Approximate values from a learned model for known or invented materials

crystal	space group	case	method	result
Rb<sub>2</sub>Tl<sub>4</sub>IF<sub>5</sub>	P2<sub>1</sub>/m	-	ML-HSE06	estimated least direct gap 3.56 eV
La2Mg3Pd2Zn	Cm	-	ML-r2SCAN	elastic constant (C44) 32.3 GPa
CaB<sub>12</sub> (calcium dodecaboride)	Fm-3m	-	ML-r2SCAN	absorption of a small sphere in water (700 to 1350 nm) 8.49 μm²/μm³
BaAg<sub>2</sub>SiSe<sub>2</sub>O<sub>2</sub>	P-1	-	ML-r2SCAN and r2SCAN+rVV10	electronic polarisability 23.7 Å³ per formula unit
LiGdBr<sub>4</sub>	I4<sub>1</sub>/a	-	ML-r2SCAN	distance to the next valence band of its spin 0.016 eV
MnGa<sub>8</sub>Cu<sub>4</sub>Si<sub>7</sub>	R3m	-	ML-r2SCAN	Debye temperature 380 K
NaGaS2O8	P-1	-	ML-r2SCAN + spin-orbit coupling	valence spin splitting 0.00 meV
Y<sub>3</sub>Zr<sub>16</sub>RhN<sub>14</sub>	P3m1	-	ML-r2SCAN	resistivity times mean free path along best axis 19.7 ×10⁻¹⁶ Ω m²
Li<sub>2</sub>PbCeSe<sub>4</sub>	P2/m	-	ML-r2SCAN	hole polaron mass 1.00 m_e
Y<sub>2</sub>AuSi<sub>3</sub>	Pm	-	ML-r2SCAN	interband ε2 (0.5 eV) 37.4
Y<sub>2</sub>Pd<sub>2</sub>Al	C2/c	-	ML-r2SCAN	absorption of a small sphere in water (700 to 1350 nm) 4.76 μm²/μm³
ordered Cs<sub>0.4</sub>Rb<sub>0.6</sub>NaLi<sub>2</sub>Sb<sub>2</sub>O<sub>5</sub>	P-1	-	ML-r2SCAN shifted to the HSE06 gap	direct absorption at 589 nm 0.0 per μm
Sr<sub>3</sub>CaTaCoO<sub>8</sub>	Cmmm	-	ML-r2SCAN+U shifted to the HSE06 gap	efficiency of an ideal solar cell 0.5 μm thick by direct absorption 0.0 %
Cr<sub>5</sub>RuCo<sub>4</sub>	P4/mmm	-	ML-r2SCAN	elastic constant (C33) 271 GPa
Ba<sub>2</sub>SnS<sub>4</sub>	P2<sub>1</sub>/m	-	ML-r2SCAN+rVV10 and r2SCAN	hole polaron mass 2.33 m_e
HoYSe<sub>3</sub>	Pnma	at 300 K	ML-r2SCAN+rVV10	lattice thermal diffusivity 0.98 mm²/s
LaPd<sub>4</sub>Ga	Cmmm	-	ML-r2SCAN	interband ε2 (0.5 eV) 60
Ti<sub>2</sub>GeGa	P4/mmm	-	ML-r2SCAN	formation energy with spin-orbit coupling -0.54 eV/atom
K<sub>2</sub>BiNpO<sub>6</sub>	Fm-3m	-	ML-r2SCAN	formation energy with spin-orbit coupling -2.24 eV/atom
SePt	Pm-3m	-	ML-r2SCAN	mean phonon frequency 149 cm-1
Mg<sub>6</sub>Zn<sub>3</sub>Sb<sub>2</sub>Au	Cm	-	ML-r2SCAN	permittivity at 633 nm (ε2) 26.5
ThPF	R-3m	-	ML-r2SCAN shifted to the HSE06 gap	refractive index at 589 nm 3.61
RbKAgBi	Amm2	-	ML-r2SCAN+rVV10	distance to the next valence band 0.175 eV
Zn3GaAsS3	Pmm2	-	ML-r2SCAN and r2SCAN+rVV10	ionic permittivity 3.00